MgZr3Ir2N5 (space group P42/mmc) by ML-r2SCAN+rVV10 => formation energy -1.29 eV per atom
Pu9Sn4Ir3O32 (space group P1) by ML-HSE06 hybrid DFT => predicted band gap 1.10 eV
AlP0.625Sb0.375/AlAs0.8125P0.1875 on Si0.25Ge0.75(001) by ML-HSE06 with spin–orbit coupling (remark: this method failed a lab check) => hole barrier from the first layer into the second layer 0.64 eV
interface of In₀.₁₂₅Al₀.₄₃₇₅Ga₀.₄₃₇₅As with aluminum arsenide grown on Al₀.₄₃₇₅Ga₀.₅₆₂₅As(001) by ML-HSE06 with spin–orbit coupling (remark: this method failed a lab check) => hole barrier from the first layer into the second layer 0.39 eV
W₂Ni₅Ga(113) slab (space group P4/mmm) by ML-r2SCAN meta-GGA => electron work function 4.97 eV
a-Ga₁₇Sb₂₅Se₅₈ by ML-r2SCAN+D3 (remark: a learned potential made the glass) => predicted electronic band gap ignoring tail states 1.59 eV
interface of AlGaAs (Al content 50%) with indium phosphide grown on Ge(110) by ML-HSE06 with spin–orbit coupling (remark: this method failed a lab check) => hole barrier from the first layer into the second layer -0.04 eV
largely disordered AlCu/alumina, interfacial oxygen 7 nm⁻² by ML-r2SCAN meta-GGA (remark: a learned potential made the glass; this method failed a lab check) => effective work function (EWF) 3.99 eV